Machine-learning estimates, not calculations

When Y3Ge5 (001) covered by Ti3InN (100) is calculated with surrogate r2SCAN+rVV10, the W_sep is 3.8 J/m^2.

We ran surrogate r2SCAN+rVV10 on a film of CoAl (110) on Sn-terminated Ti2SnC (0001) (remark: this method has passed no lab check, and failed one on pairs that react) and found that its W_sep is 2.7 J/m^2.